Compound; Space group; System; Method; Remark; Result
Sr2CeO4; Pbam; -; ML-r²SCAN; -; average lattice thermal conductivity κL at room temperature without isotope scattering (Boltzmann transport equation, r2SCAN) 7 W/mK
(11-20) rhombohedral LuPt2Si surface; R-3m; -; an ML model of the study of adsorption in HSE06 (starting from r²SCAN's structures); -; chlorine adsorption energy calculated with the HSE06 hybrid functional -2.1 eV
YB6(111)/GdAlO3(100); -; -; ML-r²SCAN+rVV10 with HSE06 band edges; "this method failed a lab check; 4f levels left out"; electron barrier height 2.4 eV
tetragonal ordered Ga0.5Al0.5As; P-4m2; substitutional magnesium on the aluminum site (MgAl), in the growth that favours it most; ML-r²SCAN+rVV10 with HSE06 band edges; further charges may be stable; formation energy ΔEf with the Fermi level at the center of the bandgap 0.3 eV
tetragonal NiCoAlO4; P4122; -; ML-r²SCAN+U; without LO-TO splitting; highest phonon wavenumber at q = 0 (without LO–TO splitting) 746 cm⁻¹
Cu3MoO6; C2/c; (001) surface, from the bulk band edges; ML-r²SCAN; -; valence band maximum below the vacuum level 6.8 eV
orthorhombic Ti3MoN4; Cmmm; -; ML-r²SCAN; -; B0 308 GPa
monoclinic NbCu4BTe2As4; P21; -; ML-r²SCAN; -; ε∞ 14
2L-SnI2; -; -; ML-r²SCAN+rVV10; this method failed a lab check; reversible work of separation per unit interface area 0.19 J/m2
amorphous La42Mo32Y26 oxide; -; -; ML-r²SCAN; a learned potential made the glass; εs 20
Bi2MnSe4; R-3m; (0001) surface, from the bulk band edges; ML-HSE06; -; valence band maximum below the vacuum level 5.7 eV
a-Sn19.7Ge13.7O66.7; -; -; ML-r²SCAN+rVV10; a learned potential made the glass; modulus of elasticity 96 GPa
a-AlTeSe (atomic ratio Al:Te:Se = 40:37:23); -; -; ML-r²SCAN; a learned potential made the glass; εs 11
(011) triclinic K4Nb2Si8O23 surface; P-1; -; ML-r²SCAN+U; -; valence band maximum below the vacuum level 5.7 eV
triclinic BaY2Ti2O7F2; P-1; barium vacancy (VBa); ML-HSE06; further charges may be stable; (0/-) CTL above the VBM 1.0 eV
Sc3CdC2; P63/mmc; -; ML-r²SCAN; -; modulus of elasticity in shear 45 GPa